Output of a DFT surrogate for known or invented materials (not simulated directly).

ML-r2SCAN run on MgY in contact with Si (111) finished: specific interfacial energy = -0.60 J/m2